Neural-network predictions for possibly hypothetical materials

Si2B6As [Ccce], (111) surface, from the bulk band edges
functional: ML-r2SCAN+rVV10
VBM depth below vacuum: 5.65 eV

BaSb2S4 [P21/c], (010) surface, from the bulk band edges
functional: ML-hybrid DFT (HSE06)
VBM depth below vacuum: 5.52 eV

(010) triclinic K6Be8O11 surface [#2], from the bulk band edges
functional: ML-DFT (r2SCAN)
VBM depth below vacuum: 3.63 eV

(011) monoclinic MgP4 surface [#14], from the bulk band edges
functional: ML-hybrid DFT (HSE06)
VBM depth below vacuum: 4.94 eV